Estimated by a model fitted to DFT

{"formula": "Hf₃Te₂(001) [I4/mmm]/Co₂MnAl(100) [Fm3̄m]", "xc": "estimated r2SCAN+rVV10", "ideal work of separation [J m-2]": 1.3}
{"formula": "LaTe(100) [Fm3̄m]/Mg₂Ge(110) [Fm3̄m]", "xc": "estimated r2SCAN+rVV10", "remark": "this method failed a lab check: work of separation", "ideal work of separation [J m-2]": 0.9}
{"formula": "TiB(001) [Pnma]/LaSn₃(100) [Pm3̄m]", "xc": "estimated r2SCAN+rVV10", "ideal work of separation [J m-2]": 2.7}
{"formula": "Ir(110) [Fm3̄m]/ScPt(110) [Pm3̄m]", "xc": "estimated r2SCAN+rVV10", "ideal work of separation [J m-2]": 4.6}
{"formula": "P63/mmc Nb2GaC(0001) on R-3m Ge4As2Te7(0001)", "xc": "estimated r2SCAN+rVV10", "remark": "this method failed a lab check: work of separation", "ideal work of separation [J m-2]": 2.3}
{"formula": "Nb₂Se(100) [C2/m]/Mg(101̄0) [P6₃/mmc]", "xc": "estimated r2SCAN+rVV10", "ideal work of separation [J m-2]": 1.4}
{"formula": "Ti₆O(101̄0) [P3̄1c]/Ti₆Ge₅(110) [Ibam]", "xc": "estimated r2SCAN+rVV10", "ideal work of separation [J m-2]": 3.9}
{"formula": "Cmcm CrB(010) on P63/mcm Ti5Si3(10-10)", "xc": "estimated r2SCAN+rVV10", "ideal work of separation [J m-2]": 5.2}
{"formula": "Co(111) [Fm3̄m]/Ta₂Ni(211) [I4/mcm]", "xc": "estimated r2SCAN+rVV10", "ideal work of separation [J m-2]": 4.8}
{"formula": "P63/mmc Zr(10-11) on Fd-3m YNi2(111)", "xc": "estimated r2SCAN+rVV10", "ideal work of separation [J m-2]": 3.4}
{"formula": "Sb(0001) [R3̄m]/Ir₃Si₄(100) [Pnma]", "xc": "estimated r2SCAN+rVV10", "ideal work of separation [J m-2]": 1.1}
{"formula": "VFeSb(100) [F4̄3m]/BaTiO₃(100) [P4mm]", "xc": "estimated r2SCAN+rVV10", "ideal work of separation [J m-2]": 1.7}
{"formula": "Pmmn CuTe(001) on Pnma SrCaSi(001)", "xc": "estimated r2SCAN+rVV10", "remark": "this method failed a lab check: work of separation", "ideal work of separation [J m-2]": 1.1}
{"formula": "V-ended V₂AlC(0001)/Ir(111) interface", "xc": "estimated r2SCAN+rVV10", "remark": "this method has passed no lab check, and failed one on pairs that react", "ideal work of separation [J m-2]": 6.3}
{"formula": "Ti₃AlN(110) [Pm3̄m]/Os(0001) [P6₃/mmc]", "xc": "estimated r2SCAN+rVV10", "ideal work of separation [J m-2]": 5.2}
{"formula": "Y₃TaO₇(110) [C222₁]/RbHoS₂(101̄4) [R3̄m]", "xc": "estimated r2SCAN+rVV10", "ideal work of separation [J m-2]": 0.8}